Estimated by a model fitted to DFT

ML-r²SCAN+rVV10 gives the tetragonal Nb4O5(101)/tetragonal FePt(001) interface an ideal work of separation (W_sep) of 2.68 J m-2.
ML-r²SCAN+rVV10 gives the cubic Ag2O(110)/monoclinic As2S3(010) interface an ideal work of separation (W_sep) of 0.92 J m-2.
ML-r²SCAN+rVV10 predicts that the α-W(111)/TaN(10-10) [P-6m2] interface has an ideal work of separation (W_sep) of 3.05 J m-2.
ML-r²SCAN+rVV10 gives Fd-3m ScNi2(111) on P6/mmm TiB2(0001) an ideal work of separation (W_sep) of 5.4 J m-2.
ML-r²SCAN+rVV10 gives the orthorhombic Ni2Ge(001)/α-Ga(111) interface an ideal work of separation (W_sep) of 3.26 J m-2.
ML-r²SCAN+rVV10 gives the rhombohedral SmSI(0001)/monoclinic LuTaO4(010) interface an ideal work of separation (W_sep) of 0.22 J m-2.
ML-r²SCAN+rVV10 gives I41/amd MoB(001) on P6/mmm TaB2(0001) an ideal work of separation (W_sep) of 5.61 J m-2.
ML-r²SCAN+rVV10 predicts that a La(001) coating on Ta2Si(101) (remark: this method has passed no lab check, and failed one on pairs that react) has a separation work of 2.61 J m-2.